All results below come from a machine-learned surrogate that estimates what the named method would give; none is a calculation or measurement. Some random noise has been added.

For a system consisting of the Zr(i)–F(i) complex in cubic scandium oxide, the ML-estimated HSE binding energy (positive if they attract) (between neutral defects) is about 6.0 eV.
The ML-estimated HSE prediction for the binding energy Eb for neutral pair from neutral constituents (energy cost of separating the pair) of Cd on Ga's site next to interstitial Hf in zinc-blende GaAs (F-43m) is 2.16 eV.
Checked the ML-estimated HSE binding energy (positive if they attract) (between neutral defects) for a barium substitutional on silicon next to manganese in an interstitial position (Ba(Si)–Mnᵢ) in tetragonal zirconium silicate (I4₁/amd) and got 6.24 eV.
Question: For a Si–vacancy defect pair (SiY–VO) in cubic Y$_{2}$O$_{3}$ (Ia$\bar{3}$, #206), what is the E$_{bind}$ (positive if bound) for neutral defects in ML-estimated HSE? Answer: about 0.1 eV.
Property: binding energy of the complex (neutral defects, > 0 is attractive); system: Nb at the Ga position neighboring an interstitial B atom in CuAu-I ordered In0.5Ga0.5As (P-4m2, an ordered alloy); ML-estimated HSE value: about 1.70 eV.
The complex binding energy for neutral defects (energy cost of separating the pair) for a V_O-Re_Hf pair in m-hafnium oxide, according to ML-estimated HSE, is about 3.0 eV.
Using ML-estimated HSE, we find that the association energy (energy released on pairing) for neutral defects for the (C_As + Cd_Ga) complex in As1 Ga1 is 0.5 eV.
For a H–W defect pair (H_i–W_Si) in sinoite (disilicon dinitride oxide), ML-estimated HSE gives the binding energy (positive if they attract) (between neutral defects) as about 4.7 eV.
